Rough figures, taken from calculations and perturbed at random

| Crystal | Space group | System | Functional | Charge-state transition level (-/2-) referenced to the VBM [eV] |
|---|---|---|---|---|
| HfO2 | Pca21 | N on O's site next to Sr on Hf's site | approximate HSE06 | 2.43 |